None of the values below was calculated or measured; each is a machine-learned estimate of what the named method would yield. Some random noise has been added.

The relaxed work of separation for Rh(001) bonded to tetragonal zirconia-type HfO2(001) with F at 9.4 atoms per nm² in between (remark: this method failed a lab check: a work of adhesion's change between two substrates), according to ML-predicted r2SCAN+rVV10, is 1.9 J/m².
Applied to a single Ge vacancy in SiGe after capturing the Pd_i defect, ML-predicted HSE06 gives the pair binding energy (energy of the isolated neutral defects minus that of the neutral pair) as 3.36 eV.
Property: incremental interstitial binding energy; system: Si containing one Mo atom in an interstitial position attached to a complex of one vacancy and three Se on adjoining lattice sites (remark: all defects neutral); ML-predicted HSE06 value: 1.4 eV.
Our ML-predicted HSE06 estimate of the neutral-state binding energy for the S_i defect and B substituting for Ge on neighbouring sites in SiGe, ordered as zinc blende (the real alloy is random) is about 0.85 eV.
The ML-predicted r2SCAN functional places the interfacial work of separation for an interface holding S at a coverage of 4.75 ML between La(111) and B-ended Ta2B(001) (CuAl2 structure) (remark: not checked against measurements) at about 0.00 J/m2.
Here the binding energy (drop in energy from two distant neutral defects to one neutral pair) for zinc-blende GaSb containing an interstitial H atom and a single Ag atom replacing Ga as nearest neighbours is given by ML-predicted HSE06 as 1.5 eV.
